rhombohedral CaBi2O4 (space group R-3m) by ML-r²SCAN+rVV10 → average electron effective mass 0.95 m_0